* Mn3RhTe8 (space group #11): ML-DFT (r2SCAN) plasma energy ħω_p (r2SCAN) 2.69 eV
* Sb3Ir3BrClO8 (space group #160), Cl vacancy defect (Vac_Cl): ML-r2SCAN with HSE06 band edges (remark: further charges may be stable) (+/0) donor level above the valence band 1.17 eV